Approximate values from a learned model (not first-principles results)

When melt-quenched amorphous Hf0.64Ta0.22Nb0.14O2.18 is calculated with ML-DFT (r2SCAN) (remark: a learned potential made the glass), the static dielectric constant is 19.5. We ran ML-DFT (r2SCAN) on melt-quenched amorphous hafnium aluminum oxynitride (Al/(Hf+Al) = 0.37, N/(N+O) = 0.9) (remark: a learned potential made the glass) and found that its static dielectric constant is 20.8.